Neural-network predictions for possibly hypothetical materials.

With ML-r2SCAN+rVV10, we obtain for Cd<sub>3</sub>BeSe<sub>4</sub> in P-43m a ΔH<sub>f</sub> of -0.74 eV per atom.
Calculations on Ba<sub>3</sub>Ge<sub>4</sub>Te<sub>3</sub>Se<sub>9</sub> in Cm with ML-r2SCAN+rVV10 yield a ΔH<sub>f</sub> of -0.93 eV per atom.
Calculations on RaPb<sub>2</sub>Se<sub>3</sub> in Immm with ML-r2SCAN+rVV10 yield a ΔH<sub>f</sub> of -1.19 eV per atom.
With ML-r²SCAN, we obtain for CaMgPd<sub>6</sub> in P4/mmm a ΔH<sub>f</sub> of -0.47 eV per atom.